Estimated by a model fitted to DFT

formula	space group	case	functional	remark	result
hexagonal gallium mononitride	-	C–Sc complex (Cᵢ–Sc_Ga)	surrogate HSE06	shallow levels aren't counted	(+/2+) level relative to the valence band maximum 1.13 eV
4H-carborundum	P6₃mc	B–Au complex (B_Si–Au_Si)	estimated HSE06	shallow levels aren't counted	(0/+) level relative to the valence band maximum 0 eV